Machine-learning estimates, not calculations

wurtzite BeO (space group P63mc), C_O-Ga_Be pair
functional: ML-HSE06
remark: shallow levels aren't counted
thermodynamic 0/-1 level above the valence band: 3.94 eV

ZB InP, nearest-neighbor pair of chlorine in place of one phosphorus atom and aluminum substituting for indium
functional: surrogate HSE06
complex binding energy, Al_In(0) + Cl_P(+1) → Al_In–Cl_P(+1): 0.1 eV

tetragonal SrTiO3, Sc occupying one Ti site as a nearest neighbour of an extra Li atom between lattice sites
functional: ML-predicted HSE06
binding energy of the 0 complex: -0.1 eV

alpha-Al2O3 (space group R-3c), Ba on the Al site paired with a V_Al vacancy
functional: ML-HSE06
remark: shallow levels aren't counted
ε(-2/-3) referenced to the valence band edge: 3.03 eV

tetragonal rutile SnO2, Ca on Sn's site next to interstitial Fe
functional: surrogate HSE06
remark: shallow levels aren't counted
(+1/0) level measured from the valence band maximum: 1.62 eV

Hf0.5Zr0.5O2 in hafnia's polar orthorhombic form, with Hf and Zr in alternate (001) planes, Te(i) with charge +2
functional: ML-estimated HSE06
activation energy for migration: 1.5 eV

anatase TiO2, Re on the Ti site next to a Sr atom occupying a Ti site
functional: ML-predicted HSE06
remark: shallow levels aren't counted
ε(+1/0) above the valence band maximum: 2.89 eV

monoclinic ZrO2, complex of Ge substituting for Zr and W replacing a Zr atom
functional: ML-estimated HSE06
remark: shallow levels aren't counted
transition level above valence band (-2/-3): 5.12 eV

zinc-blende CdTe, interstitial Hf in charge state +4
functional: surrogate r2SCAN
activation energy for migration: 1.42 eV

2H-WS2, Fe_i defect paired with the Te_S substitutional defect at nearest-neighbour distance
functional: ML-HSE06
remark: shallow levels aren't counted
thermodynamic +2/+1 level above the valence band: 0.33 eV

bixbyite Y2O3, Zn_Y substitutional defect in the first coordination shell of one Be atom in an interstitial position
functional: ML-estimated HSE06
remark: shallow levels aren't counted
depth of the +2/+1 level below the CBM: 5.24 eV

hexagonal La2O3 (space group P-3m1), Zr substituting for La beside Li substituting for La
functional: ML-predicted HSE06
complex binding energy with E_F at the conduction band's bottom: 0.18 eV

ZnS, 0 state of Ni(Zn) diffusing via V(Zn), zinc-blende
functional: ML-estimated r2SCAN
long-range migration barrier: 1.61 eV

4H-SiC, vacancy-assisted I on Si sites (with V_Si) in charge state -2
functional: ML-estimated HSE06
long-range migration barrier: 4.12 eV

cubic CaF2, substitutional yttrium on the calcium sublattice beside sulfur on the fluorine site
functional: ML-predicted HSE06
remark: shallow levels aren't counted
ε(+4/+2) − E_V: 1.97 eV

Si2N2O, +3 state of As_i, orthorhombic
functional: estimated HSE06
diffusion barrier: 1.03 eV

AlAs (space group F-43m), interstitial vanadium diffusion, zinc-blende, q = +3
functional: ML-estimated DFT-r2SCAN
migration barrier: 1.49 eV

α-SnO, N on the O sublattice as a nearest neighbour of the Be_i defect
functional: ML-predicted HSE06
Fermi-level-dependent binding energy at the conduction band's bottom: 0.97 eV

silicon, extra Cl atom between lattice sites in the first coordination shell of Pd on the Si sublattice
functional: ML-HSE06
remark: shallow levels aren't counted
transition level for +1/0 relative to the VBM: 0.58 eV

α-quartz SiO2, complex of magnesium substituting for silicon and a carbon interstitial
functional: ML-predicted HSE06
remark: shallow levels aren't counted
transition level below conduction band (-2/-4): 0.67 eV

Y3Al5O12, S interstitial, q = +2, garnet
functional: surrogate r2SCAN
diffusion barrier: 1.25 eV

wurtzite GaN, Al on Ga's site next to La on Ga's site
functional: surrogate HSE06
binding energy of the complex formed via Al_Ga(0) + La_Ga(0) → Al_Ga–La_Ga(0): 0.07 eV

ZnSe, W on interstitial sites carrying total charge +4, zinc-blende
functional: ML-estimated r2SCAN
long-range migration barrier: 1.56 eV

diamond, tin substituting for carbon paired with interstitial nitrogen
functional: surrogate HSE06
remark: shallow levels aren't counted
E_C − ε(+1/0): 3.32 eV

polar orthorhombic HfO2, In(i), q = +3
functional: surrogate r2SCAN
energy barrier for diffusion (excluding formation): 2.06 eV

Ni, Bi_Ni with a neighbouring V_Ni, fcc
functional: ML-r2SCAN
rate-limiting migration barrier: 1.43 eV

rutile GeO2 (space group P42/mnm), Mg_Ge-Te_O complex
functional: ML-HSE06
remark: shallow levels aren't counted
energy of the -1/-2 transition above the valence band top: 2.5 eV

rhombohedral LaAlO3, nearest-neighbor pair of a N_i interstitial and substitutional Sb on the Al sublattice
functional: ML-estimated HSE06
binding energy when E_F lies at the valence band's top: -1.02 eV

molybdenite (MoS2) (space group P63/mmc), Mg_Mo-W_Mo complex
functional: ML-HSE06
binding energy (positive if they attract) (Fermi level at the conduction band's bottom): -0.06 eV

diamond-cubic Ge, first-neighbour pair formed by the Al-on-Ge substitution and a single Be atom replacing Ge
functional: estimated HSE06
remark: shallow levels aren't counted
-2/-3 level, VBM-referenced: 0.41 eV

ZnTe (space group F-43m), vacancy-mediated Fe_Zn (V_Zn partner) in charge state -3, zinc-blende
functional: ML-predicted r2SCAN
migration barrier: 1.23 eV

wurtzite AlN, nearest-neighbor pair of N replacing an Al atom and an As atom occupying a N site
functional: surrogate HSE06
binding energy of the -1 complex: 2.68 eV